Calculated results with some random noise added

monoclinic HfO2, complex of Sn substituting for Hf and the W-on-Hf substitution at nearest-neighbour separation
functional: approximate HSE06
binding energy when E_F lies at the host's own trapped hole's level: 0.29 eV

4H-SiC, 1NN complex of a single Al atom replacing Si with substitutional Al on the Si site
functional: approximate HSE06
binding energy of the pair in charge state -2: -0.77 eV

baddeleyite (ZrO2), N_O-N_O complex
functional: approximate HSE06
remark: N_O–N_O(+6) may not be converged
stabilization energy of the pair in N_O(+2) + N_O(+4) → N_O–N_O(+6): 1.42 eV